| crystal | space group | system | theory | remark | result |
|---|---|---|---|---|---|
| glassy ZrO₂-SrO-Lu₂O₃ (molar ratio 59.6:34:6.4) | - | - | ML-r2SCAN+rVV10 | a learned potential made the glass | material density 5.5 g/cm^3 |
| Ni₂CuB | Cmcm, No. 63 | neutral vacant nickel site, Ni-rich | ML-r2SCAN | - | defect formation energy 1.6 eV |
| W | Im-3m, No. 229 | isolated S impurity | ML-r2SCAN | - | enthalpy of solution from the pure element 2.8 eV |
| Ga₂AsP(001) (P-4m2) [zincblende (100)] on a cobalt aluminide (100) (Pm-3m) substrate, lattice match 2 | - | - | ML-r2SCAN+rVV10 | this method failed a lab check | ideal work of separation (W_sep) 3.9 J/m² |
| CaCo₆SbIrRh | Imma, No. 74 | - | ML-r2SCAN | - | plasma frequency ωp 3.2 eV |
| Ni9Ir2Zn | P-3m1 | (01-14) surface | ML-r2SCAN | - | surface energy σ 2.1 J/m² |
| K₂O | C2/c, No. 15 | - | ML-HSE06 | - | predicted electronic band gap 2.9 eV |
| AlAsO4 | I-4 | - | ML-r2SCAN, quasi-harmonic to first order | - | αV/3 at 300 K (r2SCAN) 8 ppm/K |
| ZnBiAsOF6 | Pnma | - | ML-r2SCAN+rVV10 | - | predicted electronic band gap 4.5 eV |
| largely disordered Zr3Ti on amorphous Al2O3 with 4.5 O/nm² between them | - | - | ML-r2SCAN | a learned potential made the glass; this method failed a lab check | effective work function (EWF) 3.6 eV |
| Hf₇Al₂Si₇GePd₇ | I4/mmm, No. 139 | interchange of one Pd atom and one Si atom, charge: 0 | ML-r2SCAN | - | close anti-site pair energy 1.2 eV |
| PbS₂ | P-3m1, No. 164 | sulfur vacancy diffusion, ion charge: -2, path: the easiest | ML-r2SCAN+rVV10 on a learned potential's paths | - | diffusion energy barrier 0.9 eV |
| Ca₃CdSe₄ | Pm-3m, No. 221 | (100) surface | ML-r2SCAN+rVV10 | - | surface energy σ 0.5 J/m² |
| glassy ZnO-SnO₂ (26 mol% SnO₂, balance ZnO) | - | - | ML-r2SCAN+rVV10 | a learned potential made the glass | formation energy per atom -1.6 eV atom⁻¹ |
| Ag(NH₃)Br | P2₁/m, No. 11 | - | ML-r2SCAN+rVV10 | - | effective hole mass 1.8 m_e |
| bismuth(0001)/yttrium orthovanadate (100) | - | - | ML-r2SCAN+rVV10 with HSE06 band edges | - | n-type Schottky barrier 0.3 eV |
| Cs2Sr19Ti3O26 | Pm | - | ML-GW (G0W0@r2SCAN) | - | predicted electronic band gap 5.0 eV |
| Ta4Co5Sb5 | I-4 | - | ML-r2SCAN | - | r2SCAN electronic dielectric constant 18 |
| Rh₂Pd₃Bi₄ | Pmmn, No. 59 | - | ML-r2SCAN+rVV10 | - | predicted electronic band gap 0.0 eV |
| Cr₃Fe₁₆Ni₃ | P1, No. 1 | - | ML-r2SCAN | - | predicted electronic band gap 0.0 eV |
| ordered PtSe₀.₅S₀.₅ | P2₁/c, No. 14 | - | ML-r2SCAN+rVV10 | - | E_f -0.4 eV atom⁻¹ |
| YPt₂(110) (Fd-3m) on a Cu₃Sn(100) (Pmmn) substrate, lattice match 2 | - | - | ML-r2SCAN+rVV10 | this method failed a lab check | ideal work of separation (W_sep) 2.7 J/m² |
| YFeAu₂ | P4/mmm, No. 123 | - | ML-r2SCAN | - | bulk elastic modulus 110 GPa |
| Sr₂LaScO₅ | P-1, No. 2 | - | ML-r2SCAN | - | predicted electronic band gap 3.9 eV |